C<sub>2</sub>H<sub>5</sub>O<sub>6</sub>P (space group P2<sub>1</sub>/c), O vacancy (V<sub>O</sub>) diffusion, ion charge: -2, path: the easiest; ML-HSE06 on a learned potential's paths; migration barrier: 0.78 eV
Sr<sub>2</sub>Y<sub>2</sub>InB<sub>2</sub>As<sub>5</sub>O<sub>17</sub> (space group P1), Sr vacancy (V<sub>Sr</sub>) diffusion, ion charge: 2, path: the easiest; ML-r2SCAN on a learned potential's paths; migration barrier: 1.65 eV
BaNdAl3O7 (space group Cmm2), O migration by the vacancy mechanism, charge: -2, path: the easiest; ML-r2SCAN on a learned potential's paths; migration barrier: 0.85 eV
Sr<sub>2</sub>ZnHgO<sub>4</sub> (space group Cm), Hg diffusing interstitially, ion charge: 2, path: the easiest; ML-r2SCAN on a learned potential's paths; migration barrier: 0.34 eV
Ba2Sn (space group Fm-3m), Ba migration by the interstitial mechanism, charge: 2, path: the easiest; ML-HSE06 on a learned potential's paths; migration barrier: 0.44 eV
lanthanum gallate (LaGaO<sub>3</sub>) (space group Pnma), O vacancy (V<sub>O</sub>) diffusion, ion charge: -2, path: the easiest; ML-r2SCAN on a learned potential's paths; migration barrier: 0.36 eV
YNi<sub>4</sub>Rh (space group Cmmm), Ni vacancy (V<sub>Ni</sub>) diffusion, path: the easiest; ML-r2SCAN on a learned potential's paths; migration barrier: 1.17 eV
CaCu2O2 (space group Pnma), Ca migration by the vacancy mechanism, charge: 3, path: the easiest; ML-HSE06 on a learned potential's paths; migration barrier: 0.97 eV
CaRh<sub>2</sub>As<sub>2</sub> (space group I4/mmm), Ca vacancy (V<sub>Ca</sub>) diffusion, path: the easiest; ML-r2SCAN on a learned potential's paths; migration barrier: 2.38 eV
Mo<sub>3</sub>In<sub>8</sub> (space group C2/m), In vacancy (V<sub>In</sub>) diffusion, path: the easiest; ML-r2SCAN on a learned potential's paths; migration barrier: 0.69 eV
sodium sulfite (Na<sub>2</sub>SO<sub>3</sub>) (space group P-3), Na vacancy (V<sub>Na</sub>) diffusion, ion charge: 3, path: the easiest; ML-HSE06 on a learned potential's paths; migration barrier: 0.31 eV
IrB<sub>4</sub> (space group Pnma), Ir vacancy (V<sub>Ir</sub>) diffusion, path: the easiest; ML-HSE06 on a learned potential's paths; migration barrier: 2.71 eV
Sc<sub>12</sub>AlIn<sub>10</sub>Rh (space group P-62m), In vacancy (V<sub>In</sub>) diffusion, path: the easiest; ML-r2SCAN on a learned potential's paths; migration barrier: 0.93 eV
Al<sub>8</sub>BC<sub>5</sub> (space group Cm), C vacancy (V<sub>C</sub>) diffusion, path: the easiest; ML-r2SCAN on a learned potential's paths; migration barrier: 2.50 eV
CaAs (space group Fm-3m), Ca vacancy (V<sub>Ca</sub>) diffusion, ion charge: 2, path: the easiest; ML-HSE06 on a learned potential's paths; migration barrier: 0.79 eV
rubidium trisulfide (Rb<sub>2</sub>S<sub>3</sub>) (space group Cmc2<sub>1</sub>), Rb vacancy (V<sub>Rb</sub>) diffusion, ion charge: 1, path: the easiest; ML-HSE06 on a learned potential's paths; migration barrier: 0.31 eV
Hf<sub>2</sub>LaN (space group Immm), N diffusing interstitially, path: the easiest; ML-r2SCAN on a learned potential's paths; migration barrier: 1.35 eV
VB4 (space group Pnnm), B migration by the vacancy mechanism, path: the easiest; ML-r2SCAN on a learned potential's paths; migration barrier: 0.89 eV
La<sub>3</sub>AgSiS<sub>7</sub> (space group P6<sub>3</sub>), Ag diffusing interstitially, ion charge: 1, path: the easiest; ML-r2SCAN on a learned potential's paths; migration barrier: 0.21 eV
La2Cu6O13 (space group C2/m), La migration by the interstitial mechanism, charge: 2, path: the easiest; ML-HSE06 on a learned potential's paths; migration barrier: 1.95 eV
CaZnGe (space group P6<sub>3</sub>/mmc), Ca diffusing interstitially, path: the easiest; ML-r2SCAN on a learned potential's paths; migration barrier: 0.75 eV
strontium orthotitanate (Sr<sub>2</sub>TiO<sub>4</sub>) (space group P2<sub>1</sub>/c), Sr vacancy (V<sub>Sr</sub>) diffusion, ion charge: 2, path: the easiest; ML-r2SCAN on a learned potential's paths; migration barrier: 1.66 eV
SrCaAlTaO<sub>6</sub> (space group R3), Ta diffusing interstitially, ion charge: 2, path: the easiest; ML-HSE06 on a learned potential's paths; migration barrier: 1.79 eV
Ba2Sc2Te5 (space group Cmc21), Sc migration by the interstitial mechanism, charge: 1, path: the easiest; ML-r2SCAN on a learned potential's paths; migration barrier: 1.18 eV